compound & method & remark & conduction band discontinuity (insulator relative to the semiconductor) [eV] \\
\hline
InSb channel with an a-Pr2Si2O7 dielectric & ML-r²SCAN with hybrid band edges & a learned potential made the glass; this method failed a lab check; 4f levels left out & 3.81 \\
Si3Ge channel with an a-Ta0.9Hf0.1O2.45 dielectric & ML-r²SCAN with hybrid band edges & a learned potential made the glass; this method failed a lab check & 0.85 \\
amorphous Al0.7Pr0.3O1.5 on monolayer WSe2 & ML-r²SCAN with hybrid band edges & a learned potential made the glass; this method failed a lab check; 4f levels left out & 2.11 \\
GaN channel with an a-Tm0.9Ti0.1O1.13N0.28 dielectric & ML-r²SCAN with hybrid band edges & a learned potential made the glass; this method failed a lab check; 4f levels left out & 1.19 \\
SiGe channel with an a-Ge0.6B0.4O1.54N0.17 dielectric & ML-r²SCAN with hybrid band edges & a learned potential made the glass; this method failed a lab check & 1.74 \\
InAlAs2 channel with an a-La0.5Ti0.5O1.5N0.17 dielectric & ML-r²SCAN with hybrid band edges & a learned potential made the glass; this method failed a lab check & 1.25 \\
Si channel with an a-Hf0.6Sr0.4O1.6 dielectric & ML-r²SCAN with hybrid band edges & a learned potential made the glass; this method failed a lab check & 1.55 \\
amorphous B0.6Zn0.4O1.3 on GaN & ML-r²SCAN with hybrid band edges & a learned potential made the glass; this method failed a lab check & 2.35 \\
GaN channel with an a-N0.8B0.2O1.5 dielectric & ML-r²SCAN with hybrid band edges & a learned potential made the glass; this method failed a lab check & 2.65 \\
monolayer MoTe2 channel with an a-Ta0.6P0.4O2.5 dielectric & ML-r²SCAN with hybrid band edges & a learned potential made the glass; this method failed a lab check & 0.36 \\
4H-SiC channel with an a-Ir0.6Dy0.4O0.72N0.72 dielectric & ML-r²SCAN with hybrid band edges & a learned potential made the glass; this method failed a lab check; 4f levels left out & -0.42 \\
Ge7Sn channel with an a-SiO1.22N0.52 dielectric & ML-r²SCAN with hybrid band edges & a learned potential made the glass; this method failed a lab check & 4.04 \\